At the ML-DFT (r2SCAN) level, V and Mo on each other's sites in Ti₂VMo₅ in I4/mmm (charge: 0) shows a formation energy of a close antisite pair of -0.2 eV.